Estimates, from a fitted model

For each compound: ML-estimated volume per atom V₀ [Å³]; ML-estimated highest phonon frequency [cm-1]; ML-estimated heat of formation [eV/atom]; ML-estimated room-temperature thermal conductivity [W/(m K)]
Li₄Cu₀.₅₁Ni₀.₄₉TeO₆: 9.31 723 -1.86 2.9
Pt13Pb9: 19.78 183 -0.27 11
Ag₀.₂Mn₃NS₀.₈: 12.92 607 -0.49 7.2
BH₅C₅INO₂: 12.86 3657 -0.41 1.7
Na3ZnC2BrO6: 14.19 1651 -1.84 1.2
Cs₅I₃Mo₁₆O₃: 22.3 531 -0.39 4.4
Al₂Pd: 16.73 305 -0.65 100
Mn₂Sr₃Rb₂P₆O₂₁: 14.11 1186 -2.80 1.6
FeLaKC₆O₆: 15.57 1878 -1.32 2.8
DyB₀.₉₆C₀.₀₄Pd₃: 14.11 544 -0.73 23
GdGe₂Os₂: 17.71 285 -0.47 14
I41/amd ErVS4: 21.8 477 -1.41 2.9
Ge₂La₂MoNa₂S₁₀: 23.0 455 -1.32 1.1
Zn₃TlAs₂Cl₃: 24.0 291 -0.83 1.1
Ca₃Co₂Si₃Nb₁₂: 18.13 360 -0.30 8
I₃As₁₁: 28.4 278 -0.04 1.2
LiH₆C₆N₄O: 9.88 3190 -0.16 2.9
Ce₅Si₃: 26.7 279 -0.72 1.5
Fm-3c YIn13: 26.0 155 -0.15 24
NiVCaS₂O₉: 11.99 1220 -2.05 2.3
ScAg₂Si₄O₁₀F: 13.10 1116 -2.79 1.5
CuH₃Si₂Ga₂ (P2₁/m, No. 11): 14.75 1703 -0.02 5.0
Eu₂H₃Cl (P-3m1, No. 164): 16.52 875 -1.25 3.5
SiHg: 21.2 347 0.10 17
MgAl₂H₆Br₂: 17.12 2014 -0.52 2.4
La4Te3I19: 43.4 173 -1.01 0.47
Au₂GaGd: 19.54 167 -0.71 18
CuTlZrCl₃: 23.8 314 -1.33 4.6
PbV₂Ag₂O₇: 13.92 877 -1.66 0.8
NaH4CSN2Cl: 13.94 3522 -0.48 1.4
Y4GeSi2O9F6: 12.38 977 -3.69 3.0
Be₀.₄Mg₀.₆Tl₂H₄: 15.38 1602 0.05 2.6